| Compound | Symmetry | Case | Method | Remark | Result |
|---|---|---|---|---|---|
| amorphous Si₀.₈₇Al₀.₁₃O₁.₉₃₅ | - | - | ML-r2SCAN+rVV10 | a learned potential made the glass | ΔE_f -2.98 eV per atom |
| GeSSe | P2₁/c, monoclinic | indium-on-germanium substitution, in the growth that favours it most | ML-r2SCAN+rVV10 with HSE06 band edges | further charges may be stable | energy of defect formation with the Fermi level at the gap centre 0.84 eV |
| Cr₆KO₁₂RhZn | C2/c, monoclinic | - | ML-r2SCAN+U and HSE06 | - | static dielectric constant ε_0 10.0 |
| CN₂Ti₄(1 3 1) surface | Cmcm, orthorhombic | - | ML-r2SCAN | - | work function 3.39 eV |